# A fitted model's guesses (not calculations)

At the ML-r2SCAN level, monoclinic Co3Ir3W2 (Pm) shows an ε2 at 0.75 eV excluding the intraband (Drude) term of 47.